Crystal  Space group  Functional  Result
Au2In5IrLa13Sb  No. 160  ML-r²SCAN  Drude plasma frequency 1.3 eV
Cr2Si2VZn14  No. 65  ML-r²SCAN  Drude plasma frequency 2.7 eV
Cu5MnPt2  No. 123  ML-r²SCAN  Drude plasma frequency 5.2 eV
CS2Y3  No. 15  ML-r²SCAN  Drude plasma frequency 4.0 eV
AlMo6Ta10Ti5  No. 38  ML-r²SCAN  Drude plasma frequency 3.5 eV
Ag3Al2La8Mg5Pd2  No. 12  ML-r²SCAN  Drude plasma frequency 2.1 eV
B2RuY  No. 62  ML-r²SCAN  Drude plasma frequency 2.0 eV
Ca2Cu3Ga6  P-62m  ML-r²SCAN  Drude plasma frequency 4.4 eV
Li3Sc3Bi2Te4  P2/m  ML-r²SCAN  intraband plasma energy at the r2SCAN level 2.6 eV
Zr3Cu2Au  P4mm  ML-r²SCAN  Drude plasma frequency 3.3 eV
BaS6Ti3  No. 148  ML-r²SCAN  Drude plasma frequency 1.8 eV
Al2CuNi2  No. 15  ML-r²SCAN  Drude plasma frequency 5.1 eV
SrAu2AlSe4  P2/m  ML-r²SCAN  Drude plasma frequency 2.3 eV
Ag8Al6Fe3Ga2Ni4  No. 15  ML-r²SCAN  Drude plasma frequency 3.4 eV
Ba4GaPd2Zn  No. 187  ML-r²SCAN+rVV10  Drude plasma frequency 2.6 eV
BiInNi7S19  No. 11  ML-r²SCAN, from the Fermi surface  mean plasma energy ħω_p 1.2 eV